ML-r2SCAN gives Ga1 Sc2 Tc3 (P6_3/mmc, no. 194) a predicted band gap of 0.00 eV. ML-r2SCAN gives Mo2GaB2 (P4/mbm) a predicted band gap of 0.00 eV.